ML estimates for real and hypothetical materials

ML-r²SCAN gives the ZrO₂–crystalline Mo₃PtC₄ interface (remark: a learned potential made the glass; this method failed a lab check) an eWF of 4.31 eV. ML-r²SCAN+rVV10 with HSE06 band edges predicts that R-3m Ba2NF(0001) on Pnma MoO3(100) has a hole barrier from Ba₂NF into MoO₃ of 2.66 eV. ML-r²SCAN+rVV10 predicts that a Cu (001) coating on Mo-terminated Mo₂B (001) (remark: this method failed a lab check) has a work of separation of 4.14 J/m^2. ML-r²SCAN predicts that the (210) surface of orthorhombic PdHoP in #62 has a r²SCAN adsorption energy of H of -0.32 eV. ML-r²SCAN gives the (3̄14) surface of triclinic Hg₃Zn₈GeS₁₂ in #1 a specific surface energy of 0.37 J/m^2. ML-r²SCAN predicts that YPd3 on O-terminated diamond(110) has a γ_int of 0.03 J/m^2. ML-HSE06 + spin-orbit coupling gives AlAs0.6875Sb0.3125/GaAs0.125Sb0.875 on InAs0.025P0.975(110) (remark: this method failed a lab check) a hole barrier from AlAs₀.₆₈₇₅Sb₀.₃₁₂₅ into GaAs₀.₁₂₅Sb₀.₈₇₅ of -0.95 eV. ML-r²SCAN+rVV10 with HSE06 band edges predicts that R-3m LiPb(11-20) on R-3m RbDyS2(10-11) (remark: this method failed a lab check; 4f levels left out) has an electron injection barrier of 0.51 eV. ML-r²SCAN+rVV10 gives ZrO₂ (110) [Fm3̄m] covered by AlP (110) [F4̄3m], coincidence cell 4 (remark: this method failed a lab check) a work of separation of 1.52 J/m^2. an ML model of a learned potential gives a-Ga–Ge–Te–S (9 at.% Ga, 6 at.% Ge, 48 at.% Te and 37 at.% S) a mass density (ρ) of 4.51 g/cm3. ML-r²SCAN and r²SCAN+rVV10 gives IBrF2 in R-3m a high-frequency dielectric constant ε_∞ of 4.06. ML-r²SCAN predicts that ErIr3B2 in P6/mmm has a shear modulus of elasticity of 136 GPa.